| Crystal | Symmetry | System | Method | Total energy change on exchanging the positions of two nearby atoms [eV] |
|---|---|---|---|---|
| zirconium germanide (Zr6Ge5) | Ibam | one germanium and one zirconium atom with their lattice sites swapped, charge: 0 | ML-r2SCAN meta-GGA | 4.2 |
| intermetallic Zr2PaSn3Pt4 | R-3m | one tin and one platinum atom with their lattice sites swapped, charge: 0 | ML-r2SCAN meta-GGA | 2.0 |